Surrogate-model predictions

Calculations on an iron atom occupying a hafnium lattice site complexed with the copper interstitial in o-hafnium oxide in Pca21 with estimated HSE06 yield an E_b for E_F at the CBM (positive means attraction) of -0.03 eV.